Approximate values: calculated results with some random noise added.

The approximate HSE06 hybrid DFT prediction for the segregation energy from bulk Si0.5Ge0.5 of F as an interstitial at the interface of Si0.5Ge0.5 on Si(111) (1.95×10¹⁴ per cm²) (remark: the alloy is an ordered stand-in) is about -0.04 eV.
The approximate r2SCAN meta-GGA three-dimensional diffusion barrier (upper limit) for diffusion of interstitial carbon in zircon-type HfSiO4 (I4_1/amd, net charge +4) is about 2.5 eV.
When diffusion of interstitial palladium in GaN (net charge 0) is treated with approximate HSE06 hybrid DFT, the 2D migration barrier in the (0 0 1) plane is about 0.76 eV.
The predicted binding energy E_b (neutral pair from neutral constituents, energy released on pairing) for a complex of a silicon substitutional on aluminum and the oxygen self-interstitial in corundum (Al2O3), using approximate HSE06 hybrid DFT, is about 3.82 eV.
We report the approximate r²SCAN+rVV10 with HSE06 band edges electron barrier from HfNBr into SnSe2 for SnSe2 on HfNBr as -1.51 eV.
Approximate HSE06 hybrid DFT predicts the ΔE_m ([0 1 0] direction) for V(O)-mediated C(O) diffusion in monoclinic ZrO2 (P2_1/c, net charge 0) to be 2.6 eV.
With the approximate r2SCAN meta-GGA functional, the (+4/0) charge transition level above the VBM for a complex of a carbon substitutional on nitrogen and a calcium substitutional on aluminum in AlN (remark: C_N–Ca_Al(+4) may not be converged) works out to 0.14 eV.
System: a complex of the silicon vacancy and hydrogen at an interstitial site in 4H-SiC (remark: v_Si–H_i(+1) can rearrange into a lower defect; v_Si–H_i can rearrange into a lower defect; at or just beyond a band edge in HSE06); functional: approximate HSE06 hybrid DFT; (+1/0) charge transition level below the CBM: about 3.2 eV.
Estimated barrier to long-range migration in three dimensions for Pd migration by the interstitial mechanism in SrTiO3 (I4/mcm, tetragonal, charge +2) (approximate r2SCAN meta-GGA): 3.1 eV.
The approximate HSE06 hybrid DFT prediction for the binding energy E_b (neutral pair from neutral constituents, energy released on pairing) of a complex of a hafnium substitutional on silicon and the silicon vacancy in α-quartz SiO2 (remark: Hf_Si–v_Si can rearrange into a lower defect) is 2.2 eV.
When a complex of a carbon substitutional on oxygen and a lanthanum substitutional on hafnium in HfO2 (Pca2_1) (remark: the host may rearrange around C_O–La_Hf(+5); C_O–La_Hf(+5) may not be converged) is treated with approximate r2SCAN meta-GGA, the metastable (+5/+4) charge transition level above the VBM is 2.66 eV.
[approximate r2SCAN meta-GGA] The activation energy for diffusion (E_a) for V(Al)-mediated Zn(Al) diffusion in Al is 1.40 eV.
The binding energy E_b (neutral pair from neutral constituents, energy released on pairing) obtained with approximate HSE06 hybrid DFT for a complex of a gallium substitutional on aluminum and a titanium substitutional on aluminum in corundum (Al2O3) is about 0.3 eV.
For a complex of a silicon-on-carbon antisite and fluorine at an interstitial site in 4H-SiC (P6_3mc), approximate HSE06 hybrid DFT gives the binding energy E_b (neutral pair from neutral constituents, energy released on pairing) as about 1.29 eV.
The approximate HSE06 hybrid DFT result for the (-1/-2) charge transition level below the CBM of a complex of a silicon-on-hafnium antisite and the hafnium vacancy in HfSiO4 (I4_1/amd) is about 6.01 eV.
When S_N at the In0.25Ga0.75N/GaN(0001) interface (2D concentration of 2.85×10¹⁴ atoms per cm²) is treated with approximate HSE06 hybrid DFT, the energy on the N site in the first atomic layer of In0.25Ga0.75N relative to the main interface site is 0.0 eV.
Our approximate HSE06 hybrid DFT estimate of the dopant segregation energy (interface minus Si bulk) for Mg replacing Ge or Si at the interface between Si0.5Ge0.5 and the Si(001) substrate (2D concentration of 1.69×10¹⁴ atoms per cm²) (remark: the alloy is an ordered stand-in) is about -0.5 eV.
Within approximate HSE06 hybrid DFT, the barrier to long-range migration in three dimensions for diffusion of interstitial tungsten in ordered zinc-blende SiGe (F-43m, net charge 0) (remark: At the highest saddle the closed shell isn't the lowest electronic state; If the spin changes on the way, to 2 unpaired electrons, the barrier in r2SCAN could be as low as 2.16 eV; If the spin changes on the way, to 2 unpaired electrons, the barrier in HSE06 could be as low as 2.18 eV; If the spin changes on the way, to 4 unpaired electrons, the barrier in r2SCAN in the smaller cell could be as low as 2.20 eV) comes to 2.7 eV.
